Estimates, from a fitted model

For each compound: ML-estimated bandgap [eV]; ML-estimated thermal conductivity [W m⁻¹ K⁻¹]
Zn2Li0.2N0.8Br = 3.0 2.71
Mg(BiS2)2 = 1.2 1.01
Bi2Se2.58S0.42 = 0.37 0.91
La0.034Ce0.136Co4Sb11.64 = 0.22 6.8
Sr2LaTaO6 = 4.6 1.85
Si0.04P1.96Os = 1.2 20.4
Sr0.91Sn0.09O = 4.4 2.30
Ca2ZnO2Cl2 = 4.2 2.91